{"formula": "CuZn(110) on a SrHfO3(001) substrate", "xc": "ML-r2SCAN+rVV10 with HSE06 band edges", "electron barrier [eV]": 2.17}
{"formula": "Zn(0001) on a rutile-type GeO2(100) substrate", "xc": "ML-r2SCAN+rVV10 with HSE06 band edges", "electron barrier [eV]": -0.23}
{"formula": "Sb(0001) on CuAlO2(01−12) (delafossite structure)", "xc": "ML-r2SCAN+rVV10 with HSE06 band edges", "electron barrier [eV]": 1.86}
{"formula": "La(111) on a NaCl(110) substrate", "xc": "ML-r2SCAN+rVV10 with HSE06 band edges", "electron barrier [eV]": 1.36}
{"formula": "CoAl(110) on a LiTaO3(10−10) substrate", "xc": "ML-r2SCAN+rVV10 with HSE06 band edges", "electron barrier [eV]": 1.23}
{"formula": "Cu(111) on a LaScO3(001) substrate", "xc": "ML-r2SCAN+rVV10 with HSE06 band edges", "electron barrier [eV]": 2.49}
{"formula": "Cd(0001) on a HfGeO4(112) substrate", "xc": "ML-r2SCAN+rVV10 with HSE06 band edges", "electron barrier [eV]": 2.77}
{"formula": "W(110) on a CaTiO3(001) substrate", "xc": "ML-r2SCAN+rVV10 with HSE06 band edges", "electron barrier [eV]": 0.06}